About these data: all values are estimated by a machine-learned model of the named method and are neither calculated nor measured. Some random noise has been added.

The neutral-interstitial binding energy for the Au_i defect held at a single P4V defect in Si, according to ML-estimated HSE06, is 4.16 eV.
Note on Cu on Ge's site next to Ni on Ge's site in zinc-blende SiGe (F-43m, an ordered alloy): binding energy Eb (isolated defects minus complex) for neutral defects with ML-estimated HSE06 is 0.2 eV.
[ML-estimated HSE06] The binding energy of the complex for neutral pair from neutral constituents (positive = bound) for a complex of substitutional S and interstitial Sc in elemental silicon is 1.41 eV.
The ML-estimated HSE06 prediction for the stepwise interstitial binding energy of a vacancy decorated with three Be on adjacent substitutional sites in diamond cubic Si (Fd-3m) with a single W interstitial attached (remark: all defects neutral) is 2.4 eV.
For reference, the ML-estimated HSE06 E_bind (neutral pair from neutral constituents, energy released on pairing) for the Cl–Li complex (Cl_Si–Li_Si) in silicon is about 3.7 eV.
According to ML-estimated HSE06, the binding energy (positive if they attract) (between neutral defects) for substitutional Ga complexed with a Ti interstitial defect in elemental silicon-I equals about 2.0 eV.
Question: For interstitial Li next to interstitial Na in zinc-blende SiGe (F-43m, an ordered alloy), what is the binding energy of the complex (positive = bound) for neutral pair from neutral constituents in ML-estimated HSE06? Answer: 0.73 eV.
Note that the ML-estimated HSE06 interstitial trapping energy for the defect in diamond-cubic germanium (Fd-3m, cubic) made by adding a single Pd interstitial to the dopant-decorated vacancy Se2V (remark: all defects neutral) is 2.54 eV.
The predicted binding energy (positive if they attract) (between neutral defects) for the (Al_{i} + Zn_{i}) complex in zinc blende Si0.5Ge0.5 (atomically ordered alloy), using ML-estimated HSE06, is 0.9 eV.
This section concerns a monovacancy with two Mg substituted in its first shell in silicon-I with an interstitial Ag atom attached (remark: all defects neutral), whose incremental interstitial binding energy in ML-estimated HSE06 is about 2.69 eV.
The value we adopt for the ML-estimated HSE06 interstitial detachment energy (cost of moving the added interstitial far from the cluster, all species neutral) of one Zn atom in an interstitial position bound to a dopant-vacancy complex of composition Sn3V in diamond cubic Si is 3.0 eV.
This section concerns a Zr_i-Zn_i pair in zinc-blende Si0.5Ge0.5 (F-43m, compositionally ordered alloy), whose binding energy Eb (positive = bound) for neutral pair from neutral constituents in ML-estimated HSE06 is about 0.86 eV.
ML-estimated HSE06 binding energy of the complex for neutral pair from neutral constituents (positive means attraction) for substitutional Ga neighboring substitutional Y in Si: about 1.0 eV.
For a complex of cobalt replacing germanium and hydrogen replacing germanium in zinc-blende SiGe (ordered mixed crystal), the binding energy (neutral pair from neutral constituents, energy released on pairing) at the ML-estimated HSE06 level of theory is 0.6 eV.
Method: ML-estimated HSE06; property: binding energy (positive if they attract) (between neutral defects); structure: interstitial Ag next to interstitial Ni in diamond-cubic Ge (Fd-3m); value: 0.5 eV.
System: Cl on Ge's site next to Na on Ge's site in diamond-cubic Ge (Fd-3m); functional: ML-estimated HSE06; binding energy Eb (isolated defects minus complex) for neutral pair from neutral constituents: about 2.86 eV.
Using ML-estimated HSE06, we find that the binding energy (positive = bound) for neutral defects for C on Si's site next to Zn on Si's site in zinc-blende SiGe (F-43m, an ordered alloy) is about 0.42 eV.
The table lists the ML-estimated HSE06 incremental binding energy (separate cluster and interstitial minus the combined complex, all neutral) for the defect in diamond-cubic germanium made by adding an extra Mn atom between lattice sites to a vacant site bordered by three Si in substitutional positions as about 4.5 eV.
